Throughout this document, values are a machine-learned model's estimates of what the named functional would produce, not calculations or measurements. Some random noise has been added.

The ML-HSE06 data give the pair binding energy (energy of the isolated neutral defects minus that of the neutral pair) for the centre in germanium resulting from the capture of vanadium at an interstitial site by a vacant lattice site as 2.92 eV.
Based on ML-r2SCAN, the relaxed separation work for Sn(100) deposited over 13.3 atoms/nm² of S on Ti-ended Ti2GaC(0001) (211 MAX structure) (remark: not checked against measurements) is estimated at 0.30 J/m².
In this work, the incremental interstitial binding energy for the complex formed when Fe at an interstitial site joins a vacancy decorated with four Si on adjacent substitutional sites in germanium (remark: all defects neutral) at the ML-HSE06 level is 4.5 eV.
For Nb at an interstitial site at an interface site in the CoSi2/Si(111) stack (remark: an idealized interface), we find the ML-r2SCAN interfacial segregation energy to be about -1.98 eV.
The entry for Cu(111) on In2O3(01-12) (corundum structure) with B impurities at 7.1e14 cm⁻² trapped beneath the film (remark: not checked against measurements) records the ML-r2SCAN work of separation (relaxed separated slabs minus the joined interface, per unit area, with the impurity on its preferred side) as 1.9 J/m2.
Our ML-HSE06 estimate of the pair binding strength (energy by which the neutral pair lies below its separate neutral constituents) for Na at an interstitial site immediately neighbouring one Ca atom in place of a host Ge atom in Ge (Fd-3m) is 2.2 eV.
Using ML-r2SCAN+rVV10, we find that the relaxed work of adhesion for W2C(111) (ζ-Fe2N structure) coated with Tl(0001), with a sheet density of 1.2e15 Si atoms per cm² at the boundary (remark: this method has passed no lab check, and failed one on pairs that react) is 1.2 J/m².
In the case of one C atom in an interstitial position directly beside interstitial Zn in CeO2 (Fm-3m), the pair stabilization energy (energy saved by combining two neutral defects into a neutral complex) from ML-HSE06 is 2.8 eV.
The relaxed separation energy per unit area obtained with ML-r2SCAN+rVV10 for a layer of Al(111) on a substrate of C49-type HfSi2(111) with H at a coverage of 0.44 ML sandwiched between them (remark: this method has passed no lab check, and failed one on pairs that react) is 1.5 J/m2.
Modelling the nearest-neighbour pair of one Cr atom in place of a host Zn atom and the Ru-on-Zn substitution in zinc-blende ZnS with ML-HSE06, one finds that the pair stabilization energy (energy saved by combining two neutral defects into a neutral complex) is about 1.6 eV.
The work of separation (relaxed separated slabs minus the joined interface, per unit area, with the impurity on its preferred side) obtained with ML-r2SCAN for a film of AgMg(110) on W2B(101) (CuAl2 structure) with 5.8e14 F atoms per square centimetre at the interface (remark: not checked against measurements) is about 1.35 J/m2.
In the case of Pd(111) in contact with polar orthorhombic hafnia-type HfO2(210) across an interface containing 0.62 ML of F (remark: this method failed a lab check: a work of adhesion's change between two substrates), the work of separation from ML-r2SCAN+rVV10 is 1.6 J/m².
Evaluating the pairwise binding energy for the Li-on-Si substitution in the first coordination shell of interstitial Mn in silicon (remark: all defects neutral) with ML-HSE06 gives 2.3 eV.
